Rough figures, taken from calculations and perturbed at random

According to approximate HSE06, Sc on Hf's site next to Ti on Hf's site in polar orthorhombic HfO2 [Pca21] (remark: some electrons of Sc_Hf–Ti_Hf(-6) may be the host's own; Sc_Hf–Ti_Hf(-6) may not be converged) has an energy lowering upon pairing, Sc_Hf(-1) + Ti_Hf(-2) + 3 e⁻ → Sc_Hf–Ti_Hf(-6) of -0.54 eV.